Surrogate-model predictions

wurtzite ZnO [P63mc], carbon substituting for oxygen next to a vacant zinc site by ML-estimated HSE06 => energy released by the reaction C_O(+4) + v_Zn(+1) → C_O–v_Zn(+5) 6.03 eV
wurtzite GaN [P63mc], complex of an extra, interstitial Cr atom and a N interstitial by ML-estimated HSE06 => binding energy for Cr_i(+1) + N_i(0) → Cr_i–N_i(+1) 1.9 eV
hexagonal BN, single B vacancy next to Hf substituting for B by ML-predicted HSE06 => binding energy of the 0 complex 3.52 eV
rhombohedral LaAlO3, one Mg atom in place of a host La atom and one Cu atom in an interstitial position side by side by surrogate HSE06 => binding energy for all-neutral constituents 5.7 eV
4H-SiC, complex of an Ag atom occupying a Si site and As substituting for Si by estimated HSE06 => charge-conserving binding energy for Ag_Si(-3) + As_Si(+1) → Ag_Si–As_Si(-2) 1.21 eV
SiGe, ordered as zinc blende (the real alloy is random), Sn on Ge's site next to a vacancy of Ge by ML-predicted HSE06 => neutral-state association energy 0.46 eV
rutile TiO2 [P42/mnm], F on the O sublattice next to an interstitial Cr atom by ML-HSE06 => energy lowering upon pairing, F_O(+1) + Cr_i(0) → F_O–Cr_i(+1) 0.15 eV
diamond cubic Si, Ag_Si-Pt_Si pair by estimated HSE06 => binding energy associated with Ag_Si(-1) + Pt_Si(0) → Ag_Si–Pt_Si(-1) 1.72 eV
zinc-blende GaAs, Na_Ga-O_As pair by ML-estimated HSE06 => binding energy (positive if they attract) (Na_Ga(-1) + O_As(+1) → Na_Ga–O_As(0)) 1.82 eV
beta-Si3N4, Zr_Si substitution beside a Ti_Si substitution by ML-predicted HSE06 => Fermi-level-dependent binding energy at the conduction band's bottom -0.77 eV
zircon, ZrSiO4, 1NN complex of As on the O sublattice with Cl at an interstitial site by estimated HSE06 => charge-conserving binding energy for As_O(-1) + Cl_i(0) → As_O–Cl_i(-1) 0.79 eV
w-AlN, Sn_Al-V_Al pair by ML-HSE06 => pair binding energy at total charge -2 1.86 eV
sinoite (Si2N2O), nearest-neighbour pair of K at a site normally held by Si and an interstitial Co atom by ML-estimated HSE06 => charge-conserving binding energy for K_Si(+1) + Co_i(+2) → K_Si–Co_i(+3) 0.01 eV
cuprite Cu2O, complex of F at a site normally held by O and substitutional N on the O site at nearest-neighbour separation by surrogate HSE06 => binding energy (attraction positive) for F_O(+1) + N_O(0) → F_O–N_O(+1) 0.07 eV
zinc-blende AlAs [F-43m], complex of substitutional Sb on the Al sublattice and an extra, interstitial Ni atom by surrogate HSE06 => energy lowering upon pairing, Sb_Al(+2) + Ni_i(0) → Sb_Al–Ni_i(+2) 0.12 eV
In0.5Ga0.5As, with In and Ga in alternate (001) planes (the real alloy is mostly random), As_Ga-Ca_In pair by ML-HSE06 => energy released by the reaction As_Ga(+2) + Ca_In(-1) → As_Ga–Ca_In(+1) 0.62 eV
InGaZnO4 [P2/m], complex of a P_Zn substitution and an Y_In substitution, an ordered alloy by estimated HSE06 => binding energy (positive if they attract) (P_Zn(+1) + Y_In(0) → P_Zn–Y_In(+1)) 0.2 eV
C [Fd-3m], complex of interstitial H and a N interstitial by ML-HSE06 => E_B (neutral) 3.65 eV
monoclinic HfO2 [P21/c], Ca_Hf substitutional defect as a nearest neighbour of a single Co interstitial by ML-estimated HSE06 => binding energy (positive if they attract) (Ca_Hf(-2) + Co_i(+3) → Ca_Hf–Co_i(+1)) 2.08 eV
HfZrO4 [Pc], first-neighbour pair formed by S substituting for O and a single Re atom replacing Zr, an ordered alloy by ML-estimated HSE06 => energy gain upon Re_Zr(+3) + S_O(+4) → Re_Zr–S_O(+7) -1.13 eV
hexagonal La2O3, nearest-neighbor pair of a Mo atom occupying a La site and Mn at a La site by ML-predicted HSE06 => complex binding energy for total charge +4 0.11 eV
cubic Sc2O3 [Ia-3], complex of a single C interstitial and one P atom in place of a host Sc atom at nearest-neighbour separation by ML-predicted HSE06 => binding energy of the complex formed via P_Sc(0) + C_i(-2) → P_Sc–C_i(-2) 2.61 eV
θ-Al2O3, Sb_Al-H_i complex by estimated HSE06 => energy lowering upon pairing, Sb_Al(0) + H_i(-1) → Sb_Al–H_i(-1) 0.73 eV
bixbyite Y2O3, complex of Ti substituting for Y and a Zn_Y substitution by surrogate HSE06 => binding energy (attraction positive) for Ti_Y(-1) + Zn_Y(-1) → Ti_Y–Zn_Y(-2) 0.14 eV